Estimates, from a fitted model

Columns: ML-estimated band gap [eV]; ML-estimated thermal conductivity [W/(m K)]
Sm2CdS4, 2.40, 2.34
ErYMo2O9, 3.33, 2.87
Lu0.09Rh0.91NbO4, 1.77, 4.05
ZnSe0.2O0.8, 2.51, 8.1
Cd2ScInO5, 3.02, 6.1
Cs2MnSnBr6, 2.56, 0.387
C5Se3BrO5, 3.48, 2.57
ZrS0.97Se1.03, 1.38, 6.5